# Approximate values from a learned model for possibly hypothetical materials (not first-principles results)

an ML model of a dielectric-dependent hybrid + spin-orbit coupling run on interface of β-Al0.5In0.25Ga1.25O3 with β-(AlxGa1−x)2O3 (x = 0.375), strained to β-Al1.5Ga0.5O3 (001) (remark: this method failed a lab check) finished: hole barrier from the first layer into the second = 0.20 eV
an ML model of a dielectric-dependent hybrid + spin-orbit coupling run on Ca0.5Pb0.5Zr0.25Hf0.75O3/Ba0.5Ca0.5HfO3 on NdScO3(001) (remark: this method failed a lab check) finished: hole barrier from the first layer into the second = 1.56 eV